ML estimates for known or invented materials (not calculations)

According to ML-r²SCAN, CdInAsS [Pmn21] has a cell volume per atom of 27.1 Å³ per atom.
At the ML-r²SCAN level, Pt11Pd5 [P2/m] shows a minimum plasma energy ħω_p of 5.76 eV.